yttrium disilicate (#14), Zr substituting for Y
functional: ML-DFT-HSE06
remark: further charges may be stable
charge-state transition level (+1/0) referenced to the VBM: 5.3 eV

TlIn2Ga2Cu2AgSe8 (#82)
functional: ML-DFT-r2SCAN
electronic contribution to the dielectric constant from r2SCAN: 10

Rb4ZrMn2Se7 (P4mm)
functional: ML-DFT-r2SCAN
E_f: -1.3 eV per atom

Y4Au4Ga (#12)
functional: ML-DFT-r2SCAN
plasma frequency ωp: 3.1 eV

Fe2Si5Mo2O18 (#1)
functional: ML-r2SCAN+U and HSE06
optical permittivity ε_opt: 3.3

CrPt3 (#221), (211) face
functional: ML-r2SCAN+rVV10
WF: 5.1 eV

amorphous S-As-Si (28 at.% As and 9 at.% Si, balance S)
functional: an ML model of a learned potential
mass density: 2.5 g/cm^3

ordered ScS0.8Se0.2 (#139), (001) face
functional: ML-r2SCAN+rVV10
surface energy σ: 0.7 J/m²

TlCr3S5 (#12)
functional: ML-r2SCAN and r2SCAN+rVV10
optical permittivity ε_opt: 10

SmAgTeS (#166), (10-17) face, from the bulk band edges
functional: ML-DFT-HSE06
remark: 4f levels left out
ionisation energy: 5.5 eV

H in the Ru matrix (T = 550 K)
functional: ML-DFT-r2SCAN
ΔG_seg at grain boundaries: -0.5 eV

Sn2OF5 (C2/m), interstitial H
functional: an ML model of the study of a defect (r2SCAN, against HSE06's band edges, with one trapped carrier's self-interaction removed)
remark: further charges may be stable
defect formation energy at mid-gap under the most favorable growth conditions: 0.3 eV